Predictions of a model fitted to DFT for real and hypothetical materials:

With ML-HSE06 hybrid DFT, we obtain for As6BaO24Zr4 in R-3, No. 148 a birefringence of 0.016.